Rough figures, taken from calculations and perturbed at random.

Approximate DFT-HSE06 puts the complex binding energy (positive means attraction) for neutral pair from neutral constituents for H_i-N_O in hexagonal La2O3 (P-3m1, no. 164) at about 4.18 eV.
For H_i-V_Mg in periclase (MgO), the approximate DFT-HSE06 complex binding energy (positive means attraction) for neutral pair from neutral constituents is about 7.3 eV.
This section concerns Te_Si-Te_Si in Si-I, whose complex binding energy (positive means attraction) for neutral pair from neutral constituents in approximate DFT-HSE06 is about 0.8 eV.
As for Sn_In-Si_In in cubic InP (F-43m, no. 216), the complex binding energy (positive means attraction) for neutral pair from neutral constituents with approximate DFT-HSE06 comes out at -0.78 eV.
In this work, the complex binding energy (positive means attraction) for neutral pair from neutral constituents for Fe_Ga-As_N in wurtzite GaN at the approximate DFT-HSE06 level is about 0.08 eV.
For a system consisting of C_i-Ge_Si in 4H-SiC (P63mc, no. 186), the approximate DFT-HSE06 complex binding energy (positive means attraction) for neutral pair from neutral constituents is -0.55 eV.
Within the approximate DFT-HSE06 approximation, the complex binding energy (positive means attraction) for neutral pair from neutral constituents for In_Ga-Al_Ga in wurtzite GaN (P63mc, no. 186) takes the value about -0.11 eV.
For P on Ge's site next to Sb on Ge's site in diamond-cubic Ge (Fd-3m), we find the approximate DFT-HSE06 complex binding energy (positive means attraction) for neutral pair from neutral constituents to be about 0.49 eV.
In the case of Sb on Si's site next to interstitial Si in diamond cubic Si (Fd-3m), the complex binding energy (positive means attraction) for neutral pair from neutral constituents from approximate DFT-HSE06 is 0.8 eV.
Approximate DFT-HSE06 puts the complex binding energy (positive means attraction) for neutral pair from neutral constituents for Se_As-In_Ga in zinc-blende GaAs (F-43m, no. 216) at 0.2 eV.
